Machine-learning estimates, not calculations

| Formula | Space group | System | Method | Remark | Result |
|---|---|---|---|---|---|
| zinc-blende Si0.5Ge0.5 | - | (Cu_i + Sb_Si) complex, ordered alloy | ML-estimated HSE06 | shallow levels aren't counted | (0/+2) charge transition level above the VBM 0.62 eV |
| C-type Sc2O3 | - | (Cr_i + Zr_Sc) complex | ML-predicted HSE06 | shallow levels aren't counted | (+2/+3) charge transition level above the VBM 2.67 eV |
| α-SnO | P4/nmm | Be on Sn's site next to N on O's site | estimated HSE06 | shallow levels aren't counted | (−1/0) charge transition level below the CBM 0.35 eV |
| 4H-SiC | - | nitrogen diffusing interstitially, charge state -3 | estimated r2SCAN | - | migration barrier 2.48 eV |
| rock-salt TaC | - | carbon-vacancy-assisted migration of carbon-site phosphorus | ML-estimated r2SCAN | - | migration barrier 3.89 eV |
| InGaZnO4 | P2/m, #10 | (Si_Ga + B_In) complex, ordered alloy | estimated HSE06 | - | pairing energy for B_In^• + Si_Ga^• → (B_In-Si_Ga)^•• (energy cost of separating the pair) -0.04 eV |
| 2H-MoS2 | P63/mmc | Nb on Mo's site next to interstitial Na | ML-HSE06 | - | pairing energy for Nb_Mo′ + Na_i^• → (Nb_Mo-Na_i)^× (energy cost of separating the pair) 0.38 eV |
| fluorite-type CaF2 | - | chromium diffusing interstitially, charge state +3 | ML-HSE06 | - | migration barrier 2.36 eV |
| hexagonal BN | - | (V_B + Ta_B) complex | ML-HSE06 | shallow levels aren't counted | (+1/+2) charge transition level above the VBM 0.29 eV |
| cubic Y2O3 | Ia-3, #206 | (Zr_Y + W_Y) complex | ML-HSE06 | - | pairing energy for W_Y′ + Zr_Y^× → (W_Y-Zr_Y)′ (energy cost of separating the pair) 0.74 eV |
| hexagonal La2O3 | - | (H_i + Zr_La) complex | surrogate HSE06 | - | pairing energy for neutral defects (energy cost of separating the pair) 3.49 eV |
| zinc-blende AlAs | - | bromine diffusing interstitially, charge state +1 | ML-predicted HSE06 | - | migration barrier 1.37 eV |
| diamond cubic Si | Fd-3m, #227 | (Co_i + Cl_i) complex | surrogate HSE06 | - | pairing energy for Cl_i^× + Co_i^× → (Cl_i-Co_i)^× (energy cost of separating the pair) 0.93 eV |
| cubic diamond (C) | - | (Y_C + Mg_C) complex | ML-estimated HSE06 | - | pairing energy for Mg_C′ + Y_C^× → (Mg_C-Y_C)′ (energy cost of separating the pair) 5.97 eV |
| ZnTe | F-43m | Ti on Zn's site next to interstitial N | ML-estimated HSE06 | shallow levels aren't counted | (0/+1) charge transition level above the VBM 0.77 eV |
| monoclinic HfO2 | - | (Ni_i + Mg_Hf) complex | ML-estimated HSE06 | - | pairing energy for Mg_Hf′′ + Ni_i^• → (Mg_Hf-Ni_i)′ (energy cost of separating the pair) 1.34 eV |
| rhombohedral LaAlO3 | R-3c, #167 | (Ta_Al + Na_Al) complex | ML-HSE06 | - | pairing energy for Na_Al^× + Ta_Al^•• → (Na_Al-Ta_Al)^•• (energy cost of separating the pair) 0.31 eV |
| monoclinic ZrO2 | - | (Sr_Zr + S_O) complex | ML-predicted HSE06 | - | pairing energy for Fermi level at the host's own trapped hole's level (energy cost of separating the pair) 0.91 eV |
| rutile (TiO2) | - | (Si_Ti + Nb_Ti) complex | ML-estimated HSE06 | shallow levels aren't counted | (+1/+2) charge transition level above the VBM 0.3 eV |
| zinc-blende CdTe | - | cadmium-vacancy-assisted migration of cadmium-site germanium, charge state 0 | ML-predicted r2SCAN | - | migration barrier 1.81 eV |
| beta-Si3N4 | - | (Li_Si + Al_Si) complex | ML-estimated HSE06 | - | pairing energy for Al_Si^× + Li_Si^• → (Al_Si-Li_Si)^• (energy cost of separating the pair) 0.68 eV |
| sapphire (Al2O3) | - | (Zn_Al + P_O) complex | estimated HSE06 | - | pairing energy for P_O^••• + Zn_Al^× → (P_O-Zn_Al)^••• (energy cost of separating the pair) 2.86 eV |
| zinc-blende GaAs | F-43m, #216 | (F_As + C_As) complex | ML-predicted HSE06 | - | pairing energy for C_As′ + F_As^• → (C_As-F_As)^× (energy cost of separating the pair) 0.43 eV |
| c-In2O3 | - | (N_i + Na_In) complex | ML-estimated HSE06 | shallow levels aren't counted | (+1/+2) charge transition level above the VBM 0.18 eV |
| zinc-blende GaSb | - | (Si_Ga + Al_Ga) complex | ML-estimated HSE06 | - | pairing energy for Fermi energy at the conduction band edge (energy cost of separating the pair) 0 eV |
| CuAu-type In0.5Ga0.5As | - | (Na_i + Be_i) complex, ordered alloy | ML-estimated HSE06 | - | pairing energy for neutral defects (energy cost of separating the pair) -0.14 eV |
| Ge-I | - | pair made of an interstitial vanadium atom and a single vacancy | estimated HSE06 | - | pairing energy for Fermi energy at mid-gap (energy cost of separating the pair) 2.65 eV |
| ordered Hf0.5Zr0.5O2 | Pc, #7 | (Y_Hf + As_O) complex, ordered alloy | ML-estimated HSE06 | shallow levels aren't counted | (+2/+4) charge transition level above the VBM 1.94 eV |
| wurtzite GaN | P63mc | Mo on Ga's site next to Y on Ga's site | estimated HSE06 | - | pairing energy for Mo_Ga^••• + Y_Ga^× → (Mo_Ga-Y_Ga)^••• (energy cost of separating the pair) 0.08 eV |
| rutile SnO2 | - | (Cl_O + Al_Sn) complex | ML-predicted HSE06 | - | pairing energy for neutral defects (energy cost of separating the pair) 3.19 eV |
| antiferrodistortive SrTiO3 | - | (V_Ti + Cl_O) complex | ML-estimated HSE06 | - | pairing energy for Cl_O^• + V_Ti′′ → (Cl_O-V_Ti)′ (energy cost of separating the pair) 1.26 eV |
| wurtzite BeO | - | nitrogen diffusing interstitially, charge state +3 | ML-predicted r2SCAN | - | migration barrier 2.18 eV |